## PdTeO4 (C2/c)
ML-r²SCAN and r²SCAN+rVV10 results
static εr: 8.2

## Nb2PS10 (P21212)
ML-r²SCAN and r²SCAN+rVV10 results
static εr: 5.83

## Be₂FeGeO₈SiZn (#4)
ML-PBEsol+U results
static εr: 8.0

## Na4Ge11Rh6PbS15 (C2)
ML-r²SCAN results
static εr: 29.3

## Zn16Si15CAs16P16 (C2)
ML-r²SCAN results
static εr: 12.2

## BeGeO₄Sr (#9)
ML-r²SCAN results
static εr: 8.6

## Mn₂O₈Si₃ (#12)
ML-r²SCAN+U, with HSE06's ε∞ results
static εr: 10.3

## LiMnO₈W₂ (#15)
ML-r²SCAN+U and HSE06 results
static εr: 16.7

## Am₃GaO₆ (#36)
ML-HSE06 results
static εr: 15.6

## AlKSb₂Zn (#115)
ML-HSEsol results
static εr: 14.4

## As₁₂Mg₃MnS₂Si₆Zn₄ (#1)
ML-r²SCANh results
static εr: 10.5

## Mg(ClH₃)CS₃ (#33)
ML-r²SCAN and r²SCAN+rVV10 results
static εr: 4.65

## AsBa₄Cl₅ (#71)
ML-HSEsol results
static εr: 9.0

## GeP₄SiSr₂ (#82)
ML-r²SCAN results
static εr: 18.3

## Mg₃N₄SiSr (#1)
ML-r²SCAN results
static εr: 14.1

## Bi₂GdLi₂Na (#164)
ML-HSEsol results
static εr: 24.5

## BiCoO₅V (#2)
ML-r²SCAN+U and HSE06 results
static εr: 14.9

## FrLiCeTlBr8 (P-31c)
ML-r²SCAN and r²SCAN+rVV10 results
static εr: 7.7

## CdGa₄S₈Zn (#18)
ML-r²SCAN results
static εr: 8.9

## Ga2Te3 (Cc)
ML-r²SCANh results
static εr: 12.2

## Ca₃Ga₃N₅ (#2)
ML-r²SCAN results
static εr: 17.4

## CaO₈Sc₄ (#5)
ML-r²SCAN+U and HSE06 results
static εr: 13.9

## As₂MnSr₂ (#2)
ML-r²SCAN and PBEsol+U results
static εr: 16.3

## CrO₆Yb₂ (#15)
ML-r²SCAN results
static εr: 15.1

## Ag₂OS₂Sn (#36)
ML-r²SCAN and r²SCAN+rVV10 results
static εr: 11.7

## Ru2O(TeO4)2 (P41212)
ML-r²SCAN results
static εr: 25.6

## As₂GeK₂S₆ (#147)
ML-r²SCAN and r²SCAN+rVV10 results
static εr: 9.5

## CoSbZr (#216)
ML-r²SCAN results
static εr: 24.8

## Cd₂MgO₃ (#44)
ML-r²SCAN results
static εr: 9.0

## ScF₃ (scandium(III) fluoride) (#63)
ML-r²SCAN results
static εr: 7.9

## LaO₆SbTe (#163)
ML-r²SCAN results
static εr: 21.6

## Ag₄CsGaO₁₃S₂Te (#147)
ML-r²SCAN and r²SCAN+rVV10 results
static εr: 10.3